Machine-learning estimates, not calculations

According to ML-estimated HSE06, a vacancy of Ti next to interstitial Cu in anatase TiO2 [I41/amd] has a E_B (neutral) of 3.52 eV.